Estimated by a model fitted to DFT

At the ML-estimated DFT-HSE06 level, Be on Mg's site next to N on O's site in MgO (Fm-3m) shows an Eb for EF = Ev + Eg/2 (positive if bound) of 0.62 eV.

At the ML-predicted DFT-HSE06 level, the nickel-copper pair (NiZn–CuZn) in wurtzite ZnO (P6₃mc, #186) shows an Eb for n-type limit, EF = Ec (positive if bound) of 0.13 eV.

According to surrogate DFT-HSE06, the beryllium-beryllium pair (BeIn–BeIn) in cubic In₂O₃ has an Eb for EF = Ev + Eg/2 (positive if bound) of 0.64 eV.

At the estimated DFT-HSE06 level, the carbon-tungsten pair (Cᵢ–W_Ga) in CuAu-type InGaAs₂ (an ordered alloy) shows an Eb for (W_Ga-Cᵢ)• from W_Ga• + Cᵢ× (positive if bound) of 0.61 eV.

At the surrogate DFT-HSE06 level, the carbon-zinc pair (Cᵢ–Zn_Zr) in monoclinic HfZrO₄ (Pc, #7) (an ordered alloy) shows an Eb for (Zn_Zr-Cᵢ)′ from Zn_Zr′′ + Cᵢ• (positive if bound) of 1.46 eV.

According to ML-DFT-HSE06, the germanium-iron pair (GeSi–FeC) in 4H-SiC (P6₃mc, #186) has an Eb for (Fe_C-Ge_Si)′ from Fe_C′ + Ge_Si× (positive if bound) of 0.11 eV.

At the estimated DFT-HSE06 level, the iron-fluorine pair (FeAl–FO) in alpha-Al₂O₃ shows an Eb for n-type limit, EF = Ec (positive if bound) of 1.35 eV.

According to estimated DFT-HSE06, the nickel-carbon pair (NiHf–CO) in baddeleyite-type HfO₂ has an Eb for (C_O-Ni_Hf)′′ from C_O× + Ni_Hf′′ (positive if bound) of 1.36 eV.

At the surrogate DFT-HSE06 level, the phosphorus-cadmium pair (PO–CdZr) in zircon (ZrSiO₄) shows an Eb for (Cd_Zr-P_O)••••• from Cd_Zr× + P_O••••• (positive if bound) of 3.35 eV.

At the estimated DFT-HSE06 level, the oxygen-lutetium pair (Oᵢ–Lu_Ga) in β-Ga₂O₃ (C2/m, #12) shows an Eb for (Lu_Ga-Oᵢ)• from Lu_Ga× + Oᵢ• (positive if bound) of 0.36 eV.

At the estimated DFT-HSE06 level, the sodium-arsenic pair (Naᵢ–As_N) in beta-Si₃N₄ shows an Eb for (As_N-Naᵢ)′ from As_N× + Naᵢ′ (positive if bound) of 1.19 eV.

According to ML-DFT-HSE06, interstitial C next to interstitial Cu in α-quartz SiO2 (P3221) has an Eb for (Cᵢ-Cuᵢ)•• from Cᵢ• + Cuᵢ• (positive if bound) of -0.74 eV.

At the surrogate DFT-HSE06 level, the copper-magnesium pair (Cuᵢ–Mg_C) in diamond (C) shows an Eb for (Mg_C-Cuᵢ)• from Mg_C× + Cuᵢ• (positive if bound) of 2.8 eV.

According to surrogate DFT-HSE06, the beryllium-antimony pair (Beᵢ–Sb_Ge) in diamond-cubic Ge (Fd3̄m, #227) has an Eb for (Sb_Ge-Beᵢ)• from Sb_Ge• + Beᵢ× (positive if bound) of 0.35 eV.

At the ML-estimated DFT-HSE06 level, the silicon-niobium pair (SiZn–NbGa) in monoclinic InGaZnO₄ (P2/m, #10) (an ordered alloy) shows an Eb for (Nb_Ga-Si_Zn)•••• from Nb_Ga•• + Si_Zn•• (positive if bound) of -0.99 eV.

According to ML-DFT-HSE06, Si on La's site next to Sn on La's site in rhombohedral LaAlO3 (R-3c) has an Eb for neutral pair from neutral constituents (positive if bound) of 1.85 eV.